Estimates, from a fitted model

Update: HoBa₅H₄O₈ [#14] ML-estimated mean atomic volume is 15.41 Å^3.

Update: Eu₂NiGe₂S₆O ML-estimated band gap is 1.57 eV.

Update: KBr₀.₄₄Cl₀.₅₆ ML-estimated stiffness coefficient C11 is 36 gigapascals.

Update: GaSn ML-estimated formation enthalpy is 0.01 eV/at..

Update: Ho₁₁Ni₄Al₉ ML-estimated Debye temperature is 370 kelvin.

Update: K₂Sr₃Sb₂H₂O₁₀ ML-estimated mean atomic volume is 13.56 Å^3.

Update: Au₀.₆Ag₀.₄Te₂ ML-estimated Debye temperature is 157 kelvin.

Update: Al2Co3Si ML-estimated bulk modulus is 167 GPa.

Update: Ti₀.₈Co₆.₃₂W₀.₈₃₆Mo₀.₀₄₄ ML-estimated polycrystalline shear modulus is 106 GPa.

Update: Ga₁.₉Sn₀.₁O₃ ML-estimated band gap is 4.76 eV.

Update: LiNdMg₆Sn₄ ML-estimated Debye temperature is 326 kelvin.

Update: TbFe₄Pb₃O₁₂ [#204] ML-estimated mean atomic volume is 11.39 Å^3.